Machine-learning estimates, not calculations

β-Si3N4, Te_N-V_Si pair
functional: ML-HSE06
remark: shallow levels aren't counted
transition level above valence band (-2/-3): 3.51 eV

rutile SnO2, N on O's site next to N on O's site
functional: surrogate HSE06
remark: shallow levels aren't counted
+3/+2 level, VBM-referenced: 1.4 eV

zinc-blende CdTe, Re atom occupying a Cd site paired with a H interstitial
functional: estimated HSE06
remark: shallow levels aren't counted
E(+1/0) − E_VBM: 0.89 eV

wurtzite GaN [P63mc], Mo substituting for Ga with K at an interstitial site as its nearest neighbour
functional: ML-estimated HSE06
remark: shallow levels aren't counted
+2/+1 thermodynamic level (from VBM): 1.96 eV

α-quartz SiO2, one Cr atom in an interstitial position next to an interstitial H atom
functional: surrogate HSE06
remark: shallow levels aren't counted
ε(+2/+1) − E_V: 2.13 eV

zircon, ZrSiO4, Na substituting for Si in the first coordination shell of one F atom in an interstitial position
functional: ML-estimated HSE06
remark: shallow levels aren't counted
(-3/-4) level measured from the valence band maximum: 3.34 eV

cubic GaAs, Sc on Ga's site next to a vacancy of Ga
functional: estimated HSE06
remark: shallow levels aren't counted
0/-1 charge-state transition energy above the VBM: 0.22 eV

cubic Y2O3 [Ia-3], N on O's site next to interstitial Cl
functional: ML-HSE06
remark: shallow levels aren't counted
thermodynamic -1/-2 level above the valence band: 3.15 eV

hexagonal La2O3, Co interstitial and the F interstitial on neighbouring sites
functional: ML-predicted HSE06
remark: shallow levels aren't counted
+2/+1 charge-state transition energy above the VBM: 1.67 eV

monoclinic ZrO2, Cl_O-Na_i complex
functional: ML-estimated HSE06
remark: shallow levels aren't counted
+4/+2 thermodynamic level (from VBM): 0.41 eV

monoclinic HfO2, Y_Hf-Na_i complex
functional: ML-predicted HSE06
remark: shallow levels aren't counted
transition level above valence band (-1/-2): 5.66 eV

silicon, Cu interstitial beside interstitial Co
functional: ML-predicted HSE06
remark: shallow levels aren't counted
(+1/0) level measured from the valence band maximum: 0.74 eV